Surrogate-model predictions

{"compound": "SnO2", "space_group": "P42/mnm", "system": "C migration by the vacancy mechanism, rutile, on O's site, paired with a vacancy of O, charge +2", "method": "ML-estimated r2SCAN", "migration barrier [eV]": 2.1}
{"compound": "zinc-blende InP", "space_group": "F-43m", "system": "Sc on In's site next to interstitial C", "method": "surrogate HSE06", "E_bind for Sc_In[0] + Cᵢ[+1] -> (Sc_In-Cᵢ)[+1] (energy cost of separating the pair) [eV]": 0.36}
{"compound": "SnO (tin monoxide)", "space_group": "P4/nmm", "system": "interstitial Zr diffusion, tetragonal, +2 charge state", "method": "ML-estimated HSE06", "migration barrier [eV]": 1.27}
{"compound": "β-gallium oxide", "space_group": "C2/m", "system": "nearest-neighbor Cd_Ga–Y_Ga pair", "method": "ML-estimated HSE06", "remark": "shallow levels aren't counted", "donor ionization energy (+1/0) [eV]": 3.59}
{"compound": "4H-silicon carbide", "system": "nearest-neighbor Naᵢ–Naᵢ pair", "method": "ML-estimated HSE06", "remark": "shallow levels aren't counted", "(+2/0) defect level above the top of the valence band [eV]": 3.01}
{"compound": "rhombohedral perovskite lanthanum aluminate", "system": "nearest-neighbor P_La–Y_Al pair", "method": "estimated HSE06", "remark": "shallow levels aren't counted", "(-2/-3) defect level above the top of the valence band [eV]": 4.9}
{"compound": "rutile TiO2", "space_group": "P42/mnm", "system": "C on Ti's site next to interstitial H", "method": "ML-predicted HSE06", "remark": "shallow levels aren't counted", "(0/-1) defect level below the bottom of the conduction band [eV]": 0.5}
{"compound": "sinoite (disilicon dinitride oxide)", "system": "nearest-neighbor C_N–Liᵢ pair", "method": "ML-estimated HSE06", "remark": "shallow levels aren't counted", "(0/-2) defect level above the top of the valence band [eV]": 6}
{"compound": "β-silicon nitride", "system": "nearest-neighbor Y_Si–V_N pair", "method": "ML-predicted HSE06", "E_bind for Y_Si[-1] + V_N[0] -> (Y_Si-V_N)[-1] (energy cost of separating the pair) [eV]": 2.24}
{"compound": "zinc-blende GaP", "space_group": "F-43m", "system": "Li on Ga's site next to a vacancy of Ga", "method": "ML-estimated HSE06", "remark": "shallow levels aren't counted", "acceptor ionization energy (0/-1) [eV]": 0.49}
{"compound": "α-quartz germanium dioxide", "system": "nearest-neighbor Sc_Ge–Ti_Ge pair", "method": "ML-HSE06", "remark": "shallow levels aren't counted", "(+2/+1) defect level above the top of the valence band [eV]": 0.2}
{"compound": "HfO₂ (hafnium oxide)", "space_group": "Pca2₁", "system": "nearest-neighbor C_Hf–Naᵢ pair", "method": "estimated HSE06", "E_bind for n-type limit, EF = Ec (energy cost of separating the pair) [eV]": 2.36}